Machine-learning estimates (not calculations):

ZnSc6S5 (C2/m), V_S⁰ defect, S-rich
functional: ML-DFT (r2SCAN)
formation energy: 4.6 eV

ordered Sc2Te0.5Se0.5 (P21/m), V_Sc⁰ defect, Sc-rich
functional: ML-DFT (r2SCAN)
formation energy: 0.9 eV

Sr3Ca2O5 (Immm), neutral Sr vacancy, Sr-rich
functional: ML-DFT (r2SCAN)
formation energy: 7.9 eV

Mg5Si2N6 (C2/m), V_N⁰ defect, N-rich
functional: ML-DFT (r2SCAN)
formation energy: 4.4 eV

sodium ditungstate (P-1), V_W⁰ defect, W-rich
functional: ML-DFT (r2SCAN)
formation energy: 12.6 eV

Cu2SiO4 (I4/mmm), neutral Cu vacancy, Cu-rich
functional: ML-DFT (r2SCAN)
formation energy: 2.4 eV

Y3FeO6 (Cmc21), V_O⁰ defect, O-rich
functional: ML-DFT (r2SCAN)
formation energy: 4.8 eV

Ti3GaO6 (Pc), V_O⁰ defect, O-rich
functional: ML-DFT (r2SCAN)
formation energy: 5.3 eV

Ba5O4(OH)2 (P-3m1), V_O⁰ defect, O-rich
functional: ML-r2SCAN+rVV10
formation energy: 4.1 eV

Y2Cu3Al5 (P4mm), V_Y⁰ defect, Y-rich
functional: ML-DFT (r2SCAN)
formation energy: 3.9 eV

NaMoAs2 (P-6m2), V_Na⁰ defect, Na-rich
functional: ML-r2SCAN+rVV10
formation energy: 1.5 eV

gold (Cmcm), V_Au⁰ defect, Au-rich
functional: ML-DFT (r2SCAN)
formation energy: 0.5 eV